Estimated by a model fitted to DFT

- nickel germanide (210)–tin(100) interface: ML-predicted r²SCAN+rVV10 (remark: this method has passed no lab check, and failed one on pairs that react) reversible work per unit area to separate the interface into two free surfaces 1.8 J m-2